Estimated by a model fitted to DFT

HfO2 (Pca21), interstitial H next to interstitial Ni; ML-estimated HSE06; association energy for H_i(+1) + Ni_i(+1) → H_i–Ni_i(+2): -0.09 eV
zinc-blende AlAs, Cu_i-Li_i complex; ML-estimated HSE06 (remark: shallow levels aren't counted); +2/0 thermodynamic level below the CBM: 0.61 eV
4H-SiC (P63mc), 1NN complex of one Fe atom in an interstitial position with the Sn_C substitutional defect; ML-HSE06; binding energy evaluated at mid-gap: 0.31 eV
CaF2 (Fm-3m), migration of interstitial Ge, fluorite-type, charge +2; ML-r2SCAN; long-range migration barrier: 1.7 eV
InGaZnO4 (P2/m), Sr substituting for In in the first coordination shell of an extra Co atom between lattice sites, an ordered alloy; ML-HSE06; binding energy at E_F = the conduction band's bottom: 0.54 eV
wurtzite GaN, O at an interstitial site directly beside an interstitial N atom; ML-HSE06 (remark: shallow levels aren't counted); location of ε(-1/-2) above the valence band edge: 3.18 eV
α-Al2O3, complex of phosphorus on the oxygen site and a Zn_Al substitution; surrogate HSE06 (remark: shallow levels aren't counted); thermodynamic +3/+2 level above the valence band: 1.59 eV
quartz (SiO2) (P3221), vacancy left by a missing O atom as a nearest neighbour of Cu at an interstitial site; estimated HSE06 (remark: shallow levels aren't counted); ε(+4/+3) measured down from the conduction band edge: 7.36 eV